Estimates, from a fitted model

Each compound, then its ML-estimated bandgap [eV]
Nb<sub>0.5</sub>Hf<sub>0.27</sub>N<sub>0.73</sub>O<sub>1.5</sub>: 2.7
BiTeRh: 0.16
K1.2Ba3Na1.8GdN9: 1.8
TmSe2O4: 3.7
CdCuO<sub>6</sub>SiSr<sub>2</sub>: 2.7
Sr<sub>2</sub>GeS<sub>4</sub>: 3.1
Pb<sub>0.4</sub>Ca<sub>0.3</sub>Sr<sub>0.3</sub>MoS<sub>0.4</sub>O<sub>3.6</sub>: 2.7
H4K2MnO10Se2: 3.5